formula	functional	remark	electron barrier [eV]
Fm-3m Rh(110) on Pnna GeAsSe(001)	ML-r2SCAN+rVV10 with HSE06 band edges	this method failed a lab check	1.25
C15 YRh2 (110) deposited on rhombohedral MgPSe3 (0001)	ML-r2SCAN+rVV10 with HSE06 band edges	this method failed a lab check	1.43
orthorhombic Ta3S2 (010) deposited on C-type Lu2O3 (110)	ML-r2SCAN+rVV10 with HSE06 band edges	this method failed a lab check	3.60
trigonal TiSe2 (0001) deposited on hexagonal ScAl3C3 (0001)	ML-r2SCAN+rVV10 with HSE06 band edges	this method failed a lab check	0.95
tetragonal TiAlN2 (001) [rock salt (100)] deposited on rhombohedral NaTmS2 (10-11)	ML-r2SCAN+rVV10 with HSE06 band edges	this method failed a lab check; 4f levels left out	0.22
orthorhombic Mo2C (101) deposited on chalcopyrite CuBS2 (110)	ML-r2SCAN+rVV10 with HSE06 band edges	this method failed a lab check	1.43
tetragonal Nb3B2 (100) deposited on antifluorite Be2C (111)	ML-r2SCAN+rVV10 with HSE06 band edges	this method failed a lab check	1.14
I4/mmm Mn2Au(001) on P63/mmc BaNiO3(10-10)	ML-r2SCAN+rVV10 with HSE06 band edges	this method failed a lab check	0.62